Estimates from a network trained on simulations for known or invented materials (not first-principles results).

Task: estimate the ML-r2SCAN0, of the electrons alone, at long wavelengths result for CaYb2Nb2CO11 [#31].
Answer: linear birefringence 0.07

Task: estimate the ML-r2SCANh, of the electrons alone, at long wavelengths result for HgC(BO3)2 [#31].
Answer: linear birefringence 0.22